Estimated by a model fitted to DFT

With ML-estimated HSE06 hybrid DFT, we obtain for the complex formed by a Hf vacancy and a Fe interstitial defect in baddeleyite-type hafnium(IV) oxide an E_b (energy released on pairing) for V_Hf⁻³ + Fe_i⁺² → (V_Hf-Fe_i)⁻¹ of 5.21 eV.